Estimated by a model fitted to DFT

When monoclinic As2Te3(001) grown on rhombohedral RbYS2(0001) is calculated with surrogate r²SCAN+rVV10, the work of separation is 0.31 J m⁻².
We ran surrogate r²SCAN+rVV10 on orthorhombic RuAs2(010) grown on orthorhombic TcP3(100) and found that its work of separation is 2.41 J m⁻².
When cubic TmIn3(110) grown on hexagonal Hf(10-10) is calculated with surrogate r²SCAN+rVV10, the work of separation is 2.74 J m⁻².
We ran surrogate r²SCAN+rVV10 on cubic PaAs(100) grown on orthorhombic NdBO3(011) (remark: this method failed a lab check: work of separation) and found that its work of separation is 1.13 J m⁻².
When Fm-3m Al(111) on P3112 V6C5(0001) is calculated with surrogate r²SCAN+rVV10, the work of separation is 4.07 J m⁻².
When orthorhombic K2PtS2(011) grown on hexagonal AgCoO2(10-10) is calculated with surrogate r²SCAN+rVV10, the work of separation is 0.53 J m⁻².
When Pt(001) on Ga2O3(010) (β-gallia structure) is calculated with surrogate r²SCAN+rVV10 (remark: this method failed a lab check: a work of adhesion's change between two substrates), the work of separation is 1.97 J m⁻².
When orthorhombic Ru2Si(001) grown on tetragonal NbAs(103) is calculated with surrogate r²SCAN+rVV10, the work of separation is 2.98 J m⁻².